# Neural-network predictions for possibly hypothetical materials (not calculations)

formula  symmetry  system  method  remark  result
ZnxMg1−xTe (x = 0.9375)/AlxGa1−xSb (x = 0.5), coherently strained to (001)-oriented InP  -  -  ML-HSE06 + SOC  this method failed a lab check  CBO (Al0.5Ga0.5Sb relative to Zn0.9375Mg0.0625Te) -0.40 eV
Sr7Mn4O19  C2/m  -  ML-r2SCAN meta-GGA  without LO-TO splitting  highest-frequency Γ mode without LO–TO splitting 912 cm-1
Zr13Sb3N16  Pm-3m  neutral vacant N site (Va_{N}), μ_N at the N-rich limit  ML-r2SCAN meta-GGA  -  E_f 0.37 eV
amorphous W68Mg24Si8 oxide  -  -  ML-r2SCAN meta-GGA  a learned potential made the glass  ε(0) 9.0
CaRh5Zn7  Imm2  -  ML-r2SCAN meta-GGA  -  estimated band gap E_g 0.00 eV
ZnO (10-10)/CaZn2As2 (0001) junction  -  -  ML-r2SCAN+rVV10  this method failed a lab check  work of separation 1.17 J/m²
Y(TeO3)H  Pnna  -  ML-HSE06 hybrid DFT  -  optical dielectric constant 3.59
BaMgIn3Si  C2/m  -  ML-r2SCAN meta-GGA  -  estimated band gap E_g 0.00 eV